These calculated values have been blurred a little, so none is exact.

Approximate DFT-HSE06 puts the maximum saddle-point energy of jumps in which the solute moves for Sr migration by the vacancy mechanism in HfO2 (Pca21, polar orthorhombic, on Hf's site, paired with a vacancy of Hf, charge -6) at 2.7 eV.
Entry for single-layer SnSe supported on Ca₂N (remark: the sheet didn't stay whole): approximate r²SCAN+rVV10 unrelaxed work of separation W_sep = about 2.1 J/m^2.
Q: What is the approximate r²SCAN+rVV10 with HSE06 band edges CBO (top layer relative to the bottom layer) for a MoTeSe/GeSe heterobilayer? A: about -0.90 eV.
Based on approximate r²SCAN+rVV10 with HSE06 band edges, the VBO (bottom layer relative to the top layer) for a PtSeTe/ZrSSe heterobilayer (remark: unreliable, as it has next to no gap; this method failed a lab check: barrier for holes) is estimated at -0.9 eV.
For a pair made of a Cu interstitial and Si-site Ga (Cuᵢ–Ga_Si) in alpha-quartz SiO₂ (P3₂21) (remark: the host may rearrange around Ga_Si–Cu_i(-2)), the approximate PBE0 (0/−2) CTL above the VBM is about 7.47 eV.
For a pair made of O-site S and O-site C (SO–CO) in monoclinic HfO₂ (P2₁/c) (remark: C_O–S_O(+4) may not be converged; a level of C_O–S_O may be missing), approximate DFT-r2SCAN gives the E_b (positive = bound) for (C_O–S_O)•••• from C_O•••• + S_O× as 1.5 eV.
Evaluating the segregation energy E_seg from the GaN interior for Sn in place of Al or Ga at the interface of Al0.25Ga0.75N on GaN(0001) (0.95×10¹⁴ per cm²) with approximate DFT-r2SCAN gives -0.05 eV.
